# Values estimated by a neural network for known or invented materials

O3SrZn2 (#71), La_Sr defect; ML-r2SCAN with HSE06 band edges (remark: further charges may be stable); (+/0) defect level above the top of the valence band 3.00 eV
Al2AsP (P-4m2), Sm on Al's site; ML-r2SCAN with HSE06 band edges (remark: further charges may be stable; 4f levels left out); (+/0) defect level above the top of the valence band 0.06 eV
Mg2ZnSeS2 (Cmc21), Li on Zn's site; ML-HSE06 hybrid DFT (remark: further charges may be stable); (+/0) defect level above the top of the valence band 0.27 eV
Se4SiSr2 (#40), Vac_Se defect; ML-r2SCAN+rVV10 with HSE06 band edges (remark: further charges may be stable); (+/0) defect level above the top of the valence band 1.28 eV
RbGeBi2Se5 (Amm2), Cl on Se's site; ML-HSE06 hybrid DFT (remark: further charges may be stable); (+/0) defect level above the top of the valence band 1.23 eV
AsLiSe2 (#9), P_Se defect; ML-DD-RSH-CAM (remark: further charges may be stable); (+/0) defect level above the top of the valence band 0.41 eV
BaMoO11Zn7 (#162), H_i defect; ML-DD-RSH-CAM (remark: further charges may be stable); (+/0) defect level above the top of the valence band 3.34 eV
GaKSe2 (#122), K_i defect; ML-DD-RSH-CAM (remark: further charges may be stable); (+/0) defect level above the top of the valence band 3.41 eV
C10MgSi10 (#156), C_Si defect; ML-HSE06 hybrid DFT (remark: further charges may be stable); (+/0) defect level above the top of the valence band 0.09 eV
MnN5Y4 (#12), Mn_N defect; ML-DD-RSH-CAM (remark: further charges may be stable); (+/0) defect level above the top of the valence band 0.89 eV
silver antimony selenide (#15), Sr_Ag defect; ML-HSE06 hybrid DFT (remark: further charges may be stable); (+/0) defect level above the top of the valence band 1.24 eV
S22W7 (#1), F_S defect; ML-r2SCAN+rVV10 with HSE06 band edges (remark: further charges may be stable); (+/0) defect level above the top of the valence band 0.54 eV
Ag8BiGa4In3Te16 (#2), Sr_Ag defect; ML-HSE06 hybrid DFT (remark: further charges may be stable); (+/0) defect level above the top of the valence band 0.99 eV
silver bismuth selenide (#166), Ca_Ag defect; ML-r2SCAN with HSE06 band edges (remark: further charges may be stable); (+/0) defect level above the top of the valence band 0.71 eV
In7GaN8 (F-43m), N on Ga's site; ML-DD-RSH-CAM (remark: further charges may be stable); (+/0) defect level above the top of the valence band 0.89 eV
Hg3Mg3Se2Te4 (#156), Te_Mg defect; ML-r2SCAN+rVV10 with HSE06 band edges (remark: further charges may be stable); (+/0) defect level above the top of the valence band 0.23 eV
fresnoite (Ba2O8Si2Ti), Li_i defect; ML-HSE06 hybrid DFT (remark: further charges may be stable); (+/0) defect level above the top of the valence band 4.69 eV
ordered Ba0.5Ca0.5Te2 (#97), Vac_Te defect; ML-HSE06 hybrid DFT (remark: further charges may be stable); (+/0) defect level above the top of the valence band 0.01 eV
N2SrZn2 (#164), Sr_Zn defect; ML-r2SCAN with HSE06 band edges (remark: further charges may be stable); (+/0) defect level above the top of the valence band 0.15 eV
O2PdSr (#63), O_i defect; ML-HSE06 hybrid DFT (remark: further charges may be stable); (+/0) defect level above the top of the valence band 0.15 eV
F5SrY (#15), Sm_Sr defect; ML-HSE06 hybrid DFT (remark: further charges may be stable; 4f levels left out); (+/0) defect level above the top of the valence band 8.43 eV
Ga3SiAs2P (P42/mnm), P vacancy; ML-r2SCAN with HSE06 band edges (remark: further charges may be stable); (+/0) defect level above the top of the valence band 0.48 eV
tellurium (#148), H_i defect; ML-r2SCAN+rVV10 with HSE06 band edges (remark: further charges may be stable); (+/0) defect level above the top of the valence band 0.60 eV
PdGeS3 (C2/m), F on S's site; ML-HSE06 hybrid DFT (remark: further charges may be stable); (+/0) defect level above the top of the valence band 1.53 eV